Surrogate-model predictions

crystal	symmetry	case	functional	result
wurtzite ZnO	P63mc	I on O's site next to Li on Zn's site	ML-predicted hybrid DFT (HSE06)	pairing energy for Fermi energy at the conduction band edge (positive = bound) 1.11 eV
alpha-aluminium oxide	R-3c, rhombohedral	tellurium-lithium pair (Te_O–Li_Al)	surrogate hybrid DFT (HSE06)	pairing energy for Fermi energy at the conduction band edge (positive = bound) 0.6 eV
α-quartz silicon dioxide	P3_221, trigonal	iron-nitrogen pair (Fe_i–N_O)	estimated hybrid DFT (HSE06)	pairing energy for (N_O–Fe_i)^× from N_O′ + Fe_i^• (positive = bound) 2.04 eV
o-hafnium dioxide	Pca2_1, orthorhombic	pair made of a vanadium interstitial and a lanthanum-on-hafnium substitution	ML-hybrid DFT (HSE06)	pairing energy for Fermi energy at the conduction band edge (positive = bound) 0.09 eV
4H-carborundum	-	lithium-arsenic pair (Li_i–As_Si)	ML-predicted hybrid DFT (HSE06)	pairing energy for Fermi energy at mid-gap (positive = bound) -0.39 eV
c-indium sesquioxide	-	tantalum-carbon pair (Ta_In–C_O)	ML-predicted hybrid DFT (HSE06)	pairing energy for (C_O–Ta_In)^•••••• from C_O^•••• + Ta_In^•• (positive = bound) -2.69 eV
beta-Ga2O3	C2/m	As on Ga's site next to interstitial Ga	ML-hybrid DFT (HSE06)	pairing energy for (As_Ga–Ga_i)^••••• from As_Ga^•• + Ga_i^••• (positive = bound) -1.82 eV
HfZrO4 (hafnium zirconate)	Pc, monoclinic	tungsten-cadmium pair (W_Hf–Cd_Zr), compositionally ordered alloy	estimated hybrid DFT (HSE06)	pairing energy for (Cd_Zr–W_Hf)^× from Cd_Zr′′ + W_Hf^•• (positive = bound) 1.01 eV